Machine-learning estimates for possibly hypothetical materials (not calculations)

Calculations on rhombohedral Y<sub>9</sub>Ga<sub>5</sub>S<sub>21</sub> (space group No. 166) with ML-DFT (r2SCAN) yield a compression modulus of 63 GPa.
With ML-DFT (r2SCAN), we obtain for orthorhombic Ba<sub>3</sub>Ta<sub>8</sub>Cr<sub>2</sub>N<sub>8</sub> (space group No. 44) a compression modulus of 144 GPa.
Calculations on Co2PdTe6 (space group P-31m) with ML-r2SCAN+rVV10 yield a compression modulus of 58 GPa.
Calculations on tetragonal Li<sub>12</sub>TaTi<sub>2</sub>Mo<sub>3</sub>Rh<sub>3</sub> (space group No. 123) with ML-DFT (r2SCAN) yield a compression modulus of 55 GPa.